crystal & theory & remark & ΔE_form [eV/atom] \\
\hline
amorphous 75WO₃–25SiO₂ (mol%) & ML-r²SCAN+rVV10 & a learned potential made the glass & -2.4 \\
amorphous Al62B23Si15 oxide & ML-r²SCAN+rVV10 & a learned potential made the glass & -3.0 \\
amorphous Ti₆₃P₈Ta₁₄Al₁₅ alloy & ML-r2SCAN meta-GGA & a learned potential made the glass & -0.2 \\
amorphous Lu36Al33La31 oxide & ML-r²SCAN+rVV10 & a learned potential made the glass & -3.6 \\
a-P₂₈Te₄₁Se₃₁ & ML-r²SCAN+rVV10 & a learned potential made the glass & 0.1 \\
a-Hf₀.₉₃Al₀.₀₇O₀.₉₄₂N₀.₆₈₂ & ML-r²SCAN+rVV10 & a learned potential made the glass & -2.8 \\
amorphous Ge39As35Se26 & ML-r²SCAN+rVV10 & a learned potential made the glass & 0.0 \\
amorphous 67.8Sc₂O₃–26.1SrO–2.6Al₂O₃–3.5B₂O₃ (mol%) & ML-r²SCAN+rVV10 & a learned potential made the glass & -3.6 \\
amorphous 57.5SiO₂–21GeO₂–10.5Al₂O₃–11CaO (mol%) & ML-r²SCAN+rVV10 & a learned potential made the glass & -2.8 \\
amorphous Zr56Si13Se17Te14 & ML-r²SCAN+rVV10 & a learned potential made the glass & -0.9 \\
a-TeO₀.₇₈₁N₀.₈₁₃ & ML-r²SCAN+rVV10 & a learned potential made the glass & -0.5 \\
amorphous 78WO₃–12ZrO₂–10HfO₂ (mol%) & ML-r²SCAN+rVV10 & a learned potential made the glass & -2.5 \\
amorphous La50Si43Zr7 oxide & ML-r²SCAN+rVV10 & a learned potential made the glass & -3.5 \\
amorphous 34.6Al₂O₃–49.6HfO₂–15.8Ta₂O₅ (mol%) & ML-r²SCAN+rVV10 & a learned potential made the glass & -3.3 \\
amorphous 85.7Ta₂O₅–4.8Al₂O₃–9.5ZrO₂ (mol%) & ML-r²SCAN+rVV10 & a learned potential made the glass & -3.1 \\
amorphous 62ZnO–10.5In₂O₃–21.1SnO₂–6.4Ga₂O₃ (mol%) & ML-r²SCAN+rVV10 & a learned potential made the glass & -1.7 \\
amorphous Si75Sn25 oxide & ML-r²SCAN+rVV10 & a learned potential made the glass & -2.6 \\
a-Ge₂Ga₆₈Se₃₀ & ML-r²SCAN+rVV10 & a learned potential made the glass & -0.2 \\
amorphous 56.1TeO₂–26.6B₂O₃–17.3P₂O₅ (mol%) & ML-r²SCAN+rVV10 & a learned potential made the glass & -1.8 \\
a-Ge₅₃S₁₂Te₃₅ & ML-r²SCAN+rVV10 & a learned potential made the glass & 0.0 \\
amorphous 54.6In₂O₃–31.9HfO₂–13.4Al₂O₃ (mol%) & ML-r²SCAN+rVV10 & a learned potential made the glass & -2.4 \\
amorphous P5Se79Te16 & ML-r²SCAN+rVV10 & a learned potential made the glass & 0.1 \\
amorphous 38.9La₂O₃–50TiO₂–11.1ZrO₂ (mol%) & ML-r²SCAN+rVV10 & a learned potential made the glass & -3.6 \\
amorphous 74.6SiO₂–13Al₂O₃–5.3Nb₂O₅–7.1TiO₂ (mol%) & ML-r²SCAN+rVV10 & a learned potential made the glass & -3.0 \\